A fitted model's guesses for known or invented materials (not first-principles results):

We ran ML-HSE06+SOC on the AlGaSb (50% Al)–InAlSb (75% In) heterointerface on InSb(110) (remark: this method failed a lab check) and found that its hole barrier from the first layer into the second is 0.07 eV.
We ran ML-r2SCAN with HSE06 band edges on P on Si's site in Ru3Al2Si3 (P-1) (remark: further charges may be stable) and found that its transition level above valence band (+1/0) is 0.53 eV.
When N on O's site in MgZnSeO (R3m) is calculated with ML-DD-RSH-CAM (remark: further charges may be stable), the transition level above valence band (0/-1) is 1.11 eV.
When the (110) surface of TaGaSi (Fdd2) is calculated with ML-r²SCAN, the work function is 4.30 eV.
When In4P4TeZn (R3m) is calculated with ML-r2SCAN+rVV10, quasi-harmonic to first order, the mean linear thermal expansion at 300 K by r2SCAN is 5.3 10⁻⁶/K.
When the (11-20) face of C12GaGe2Hf18 (P-62m) is calculated with ML-r²SCAN, the surface energy is 2.40 J/m².
We ran ML-r2SCAN+rVV10 with HSE06 band edges on C on the Te site in lead telluride (PbTe) (Fm-3m) (remark: further charges may be stable) and found that its transition level above valence band (0/-1) is 0.24 eV.
When dilute-limit La incorporation in zirconium (Zr) (P63/mmc) is calculated with ML-r²SCAN, the heat of solution from its element is 0.73 eV.